# Approximate values from a learned model for real and hypothetical materials (not simulated directly)

1. Y3AsO7 in Cmcm: ML-DFT (r2SCAN) static ε_r 24.9
2. barium zirconium tin sulfide Ba16ZrSn7S32 in Pm: ML-DFT (r2SCAN) static ε_r 13.5
3. MgTi2GeO6 in Amm2: ML-r2SCANh static ε_r 14.5
4. La2Zr2PoTeO12 in F222: ML-hybrid DFT (HSE06) static ε_r 23.8
5. PrMgAl3SiN6 in Cc: ML-r2SCAN and r2SCAN+rVV10 static ε_r 12.2
6. cesium chromium osmium oxide CsCr2OsO6 in P6_322: ML-r2SCAN+U, with HSE06's ε∞ static ε_r 8.3
7. yttrium chromium iridium fluoride Y2CrIrF12 in R-3: ML-r2SCAN and HSE06 static ε_r 5.48
8. NaLi2Cd3O6 in P-1: ML-DFT (r2SCAN) static ε_r 13.8
9. K6OCl4 in R-3c: ML-r2SCAN and r2SCAN+rVV10 static ε_r 5.69
10. Al5Sb3Te3 in P222_1: ML-r2SCAN and r2SCAN+rVV10 static ε_r 10.7
11. MgCd3I2Br6 in R-3m: ML-r2SCAN and r2SCAN+rVV10 static ε_r 7.6
12. barium scandium nickel oxide BaSc2NiO5 in Immm: ML-r2SCAN+U and HSE06 static ε_r 22.3
13. Ga4V2O11 in R32: ML-DFT (r2SCAN) static ε_r 10.4
14. Cs3Mo3Cl4I4 in Fm-3m: ML-r2SCAN and r2SCAN+rVV10 static ε_r 5.80
15. Y2Gd2Cu2MnO10 in P2_1/c: ML-r2SCAN+U, with HSE06's ε∞ static ε_r 20.0
16. strontium cobalt ruthenium oxide Sr3CoRuO6 in C2/c: ML-r2SCAN+U and HSE06 static ε_r 13.6
17. potassium tetraperoxoniobate in I-42m: ML-DFT (r2SCAN) static ε_r 9.7
18. barium calcium zinc sulfide Ba8Ca4Zn3S15 in I4: ML-r2SCANh static ε_r 14.0
19. RbLiF2 in C2/c: ML-DFT (r2SCAN) static ε_r 6.28
20. ClH4V(ClH3)O(PO4) in P2_1: ML-r2SCAN+U+rVV10 and HSE06 static ε_r 4.87
21. manganese indium iron oxide Mn10In6Fe16O47 in Imm2: ML-r2SCAN+U and HSE06 static ε_r 14.7
22. RbTeI3 in C2/c: ML-r2SCAN+U+rVV10 and HSE06 static ε_r 10.2
23. copper aluminum antimonide CuAlSb4 in Pc: ML-hybrid DFT (HSE06) static ε_r 14.6
24. CuInHfSeS2 in Cmcm: ML-DFT (r2SCAN) static ε_r 67